MoO(PO₄) [P4/n, #85]
functional: ML-r2SCAN+U and HSE06
high-frequency relative permittivity: 3.7

KSb₅O₁₂ [P2₁, #4]
functional: ML-PBE0
high-frequency relative permittivity: 3.6

Sr₂BeTeO₆ [Fm3̄m, #225]
functional: ML-r2SCANh
high-frequency relative permittivity: 3.6

ZnCl2 [R-3m]
functional: ML-r2SCAN and r2SCAN+rVV10
high-frequency relative permittivity: 3.3